Surrogate-model predictions for materials that may not exist

With an ML model of a dielectric-dependent hybrid + spin-orbit coupling, we obtain for SrSn0.5Ti0.5O3/K0.5Na0.5SbO3 on SrTiO3(001) (remark: this method failed a lab check) a hole barrier from the first layer into the second layer of 0.3 eV.
With ML-r2SCAN meta-GGA, we obtain for V12Ga3Sb (space group Pmmm, no. 47) an estimated bandgap of 0.0 eV.